Estimates from a network trained on simulations for real and hypothetical materials:

At the ML-r2SCAN level, CuInCr2O8·2H2O (space group P-1) shows a hole mass of 9 m_e.
At the ML-r2SCAN+rVV10 level, CsLiHgTe2 (space group I-4m2) shows a hole mass of 0.7 m_e.
According to ML-r2SCAN, Ag2TeO3 (space group P2_1/c) has a hole mass of 3 m_e.
At the ML-r2SCAN level, Na4Pb3O8 (space group R-3m) shows a hole mass of 5 m_e.
According to ML-r2SCAN+rVV10, HfTeH14C15N3 (space group P2_1/c) has a hole mass of 4 m_e.
According to ML-r2SCAN+U, Ce3Ti2I9Cl6 (space group P-1) has a hole mass of 19 m_e.
According to ML-r2SCAN, LiCeAgS3 (space group P2_1/m) has a hole mass of 1.9 m_e.
According to ML-r2SCAN+rVV10, C4H11NO6P2 (space group P-1) has a hole mass of 11 m_e.
At the ML-r2SCAN+U level, Na25Nb2V3O20F5 (space group Cc) shows a hole mass of 31 m_e.
According to ML-r2SCAN+rVV10, Se6H11Cl5OZr (space group P-1) has a hole mass of 5 m_e.
At the ML-r2SCAN+U level, Ni2Nb4O9 (space group Cc) shows a hole mass of 5 m_e.
According to ML-HSE06 with spin-orbit coupling where it matters, averaged at 300 K, over all directions, Al2Co2S5 (space group Pmc21) has a mean hole mass in HSE06 of 2.6 mₑ.
At the ML-r2SCAN level, Cs6Mo2O7NF3 (space group P3m1) shows a hole mass of 26 m_e.
At the ML-r2SCAN level, Li2AgSiO4 (space group Immm) shows a hole mass of 4 m_e.
At the ML-r2SCAN level, RbUSiS4 (space group P2_1/m) shows a hole mass of 9 m_e.
According to ML-r2SCAN+rVV10, Ni(XeF2)(BF4)2 (space group P21/m) has a hole mass of 12 m_e.
According to ML-r2SCAN+rVV10, TePbSe3S2 (space group Ccc2) has a hole mass of 0.7 m_e.
At the ML-r2SCAN level, KMgZrF7 (space group Cmcm) shows a hole mass of 15 m_e.
At the ML-r2SCAN level, GeBi10S18 (space group I2_13) shows a hole mass of 2.8 m_e.
According to ML-r2SCAN+rVV10, Bi4GeTe6Se (space group P-3m1) has a hole mass of 0.27 m_e.
According to ML-r2SCAN, K3Mg2ZnF9 (space group P-3m1) has a hole mass of 6 m_e.
According to ML-r2SCAN+rVV10, C16H11Cl4CsO6 (space group P-1) has a hole mass of 12 m_e.
According to ML-r2SCAN, Nb11Tc7O52 (space group P3) has a hole mass of 13 m_e.
According to ML-r2SCAN+rVV10, GeSe (space group P-3m1) has a hole mass of 0.4 m_e.
At the ML-r2SCAN level, NaRhSeS (space group R3m) shows a hole mass of 1.6 m_e.
According to ML-r2SCAN+rVV10, averaged at 300 K, Ag2CdSiSe2S2 (space group P-1) has a mean hole mass of 1.2 mₑ.
According to ML-r2SCAN+U, TbVO4 (space group I4_1/a) has a hole mass of 3.1 m_e.
At the ML-r2SCAN+rVV10 level, Cd3In2GaI3Br6 (space group P-1) shows a hole mass of 1.0 m_e.
At the ML-r2SCAN+rVV10 level, Hf2Se3S (space group P-1) shows a hole mass of 0.6 m_e.
According to ML-r2SCAN+rVV10, MgCdSi2As4 (space group I-4) has a hole mass of 0.4 m_e.
According to ML-r2SCAN+rVV10, C2H30MgO18S2 (space group R-3) has a hole mass of 27 m_e.
At the ML-r2SCAN level, Mg(BH4)2 (space group P-3) shows a hole mass of 2.5 m_e.